# Surrogate-model predictions for real and hypothetical materials

ML-r²SCAN+rVV10 gives molybdenum disilicide-type WSi$_{2}$(001) with an Os(0001) overlayer (remark: this method failed a lab check) an adhesion work (no more than twice the surface energy of the metal) of 4.83 J m-2.
ML-r²SCAN+rVV10 predicts that rock salt-type KBr(110) with a Nb(110) overlayer (remark: this method failed a lab check) has an adhesion work (no more than twice the surface energy of the metal) of 0.56 J m-2.
ML-r²SCAN+rVV10 gives CoAl(110) on B-ended TaB2(0001) (aluminium diboride structure) (remark: this method failed a lab check) an adhesion work (no more than twice the surface energy of the metal) of 3.64 J m-2.
ML-r²SCAN+rVV10 predicts that Cu3Au(111) on BeAl2O4(101) (olivine structure) (remark: this method failed a lab check) has an adhesion work (no more than twice the surface energy of the metal) of 1.04 J m-2.
ML-r²SCAN+rVV10 gives scheelite-type BaWO$_{4}$(101) with an Os(0001) overlayer (remark: this method failed a lab check) an adhesion work (no more than twice the surface energy of the metal) of 0.63 J m-2.
ML-r²SCAN+rVV10 gives Zn(0001) on PtSi(011) (MnP structure) (remark: this method failed a lab check) an adhesion work (no more than twice the surface energy of the metal) of 1.13 J m-2.
ML-r²SCAN+rVV10 gives rock salt-type KBr(001) with a TiN(001) overlayer (remark: this method failed a lab check) an adhesion work (no more than twice the surface energy of the metal) of 0.330 J m-2.
ML-r²SCAN+rVV10 gives fluorite-type SrF$_{2}$(111) with a Fe(110) overlayer (remark: this method failed a lab check) an adhesion work (no more than twice the surface energy of the metal) of 0.57 J m-2.
ML-r²SCAN+rVV10 predicts that rock salt-type ZrN(110) with a Cd(0001) overlayer (remark: this method failed a lab check) has an adhesion work (no more than twice the surface energy of the metal) of 0.91 J m-2.
ML-r²SCAN+rVV10 predicts that α-MoB-type MoB(112) with a Ta(110) overlayer (remark: this method failed a lab check) has an adhesion work (no more than twice the surface energy of the metal) of 5.3 J m-2.
ML-r²SCAN+rVV10 gives SnO2-terminated cubic perovskite-type BaSnO$_{3}$(001) with an AgMg(110) overlayer (remark: this method failed a lab check) an adhesion work (no more than twice the surface energy of the metal) of 1.74 J m-2.
ML-r²SCAN+rVV10 gives SiO$_{2}$(100) (rutile type) with a Ce(001) overlayer (remark: this method failed a lab check) an adhesion work (no more than twice the surface energy of the metal) of 0.81 J m-2.
ML-r²SCAN+rVV10 gives X1 oxyorthosilicate-type La$_{2}$SiO$_{5}$($\bar{1}$01) with a Nb(110) overlayer (remark: this method failed a lab check) an adhesion work (no more than twice the surface energy of the metal) of 1.46 J m-2.
ML-r²SCAN+rVV10 predicts that MoN-terminated δ-MoN-type MoN(11$\bar{2}$0) with an Au(001) overlayer (remark: this method failed a lab check) has an adhesion work (no more than twice the surface energy of the metal) of 2.57 J m-2.
ML-r²SCAN+rVV10 predicts that BaO-terminated cubic perovskite-type BaSnO$_{3}$(001) with a Sn(100) overlayer (remark: this method failed a lab check) has an adhesion work (no more than twice the surface energy of the metal) of 0.63 J m-2.
ML-r²SCAN+rVV10 predicts that orthorhombic perovskite-type LaInO$_{3}$(001) with a TiN(001) overlayer (remark: this method failed a lab check) has an adhesion work (no more than twice the surface energy of the metal) of 1.80 J m-2.